Estimates for ideal, clean interfaces

Nb5Te4(100) (I4/m) on top of Sc4C3(110) (I-43d); ML-estimated r2SCAN+rVV10 (remark: this method failed a lab check: work of separation); work of separation 1.3 J/m2
Fm-3m HgF2(110) on C2/m Sb2AsS2(20-1); ML-estimated r2SCAN+rVV10; work of separation 0.79 J/m2
RbCl(100) (Fm-3m) on top of Cu2SiSe3(010) (Cc); ML-estimated r2SCAN+rVV10; work of separation 0.22 J/m2
Na(110) (Im-3m) on top of Ba2PdF6(100) (Cmce); ML-estimated r2SCAN+rVV10 (remark: this method failed a lab check: work of separation); work of separation 1.02 J/m2
MgB9N(0001) (R-3m) on top of Li3Sb(111) (Fm-3m); ML-estimated r2SCAN+rVV10; work of separation 0.84 J/m2
HoS(100) (Fm-3m) on top of Hf2Te(001) (C2/m); ML-estimated r2SCAN+rVV10; work of separation 1.09 J/m2
Ba3SiO5(110) (I4/mcm) on top of GeO2(10-10) (P3_121); ML-estimated r2SCAN+rVV10; work of separation 3.32 J/m2
LaMg(100) (Pm-3m) on top of BaCu2O2(001) (I4_1/amd); ML-estimated r2SCAN+rVV10 (remark: this method failed a lab check: work of separation); work of separation 2.53 J/m2
Mg2Ge(110) (Fm-3m) on top of RbN3(001) (I4/mcm); ML-estimated r2SCAN+rVV10; work of separation 0.66 J/m2
Co2Si(100) (Pnma) on top of K2PdCl4(001) (P4/mmm); ML-estimated r2SCAN+rVV10 (remark: this method failed a lab check: work of separation); work of separation 1.14 J/m2
Fm-3m ZrC(100) on P2/c ScTaO4(110); ML-estimated r2SCAN+rVV10 (remark: this method failed a lab check: work of separation); work of separation 1.37 J/m2
CuAl2(110) (I4/mcm) on top of K2Te(111) (Fm-3m); ML-estimated r2SCAN+rVV10 (remark: this method failed a lab check: work of separation); work of separation 0.4 J/m2
HoAs(100) (Fm-3m) on top of PbTiO3(100) (P4mm); ML-estimated r2SCAN+rVV10 (remark: this method failed a lab check: work of separation); work of separation 2.04 J/m2
InAs(110) (F-43m) on top of NaI(110) (Fm-3m); ML-estimated r2SCAN+rVV10; work of separation 0.53 J/m2
P-4m2 Si3Ge(112) [diamond structure (110)] on P-3m1 Ho2O2Se(01-11); ML-estimated r2SCAN+rVV10; work of separation 1.29 J/m2
Ta3B2(100) (P4/mbm) on top of Zr5Te4(110) (I4/m); ML-estimated r2SCAN+rVV10; work of separation 2.05 J/m2